# Estimates from a network trained on simulations (not calculations)

* amorphous Hf67S15Ti13Ta5 oxide: ML-r2SCAN (remark: a learned potential made the glass) static relative permittivity ε$_{r}$ 16.7
* amorphous hafnium lanthanum scandium phosphorus oxide (Hf$_{0.43}$La$_{0.28}$Sc$_{0.16}$P$_{0.13}$O$_{1.845}$): ML-r2SCAN (remark: a learned potential made the glass) static relative permittivity ε$_{r}$ 18.2
* amorphous Ta56Al32Nb12 oxide: ML-r2SCAN (remark: a learned potential made the glass) static relative permittivity ε$_{r}$ 14.4
* amorphous Hf-Lu-Zr-O (cation ratio Hf:Lu:Zr = 83:9:8): ML-r2SCAN (remark: a learned potential made the glass) static relative permittivity ε$_{r}$ 19.2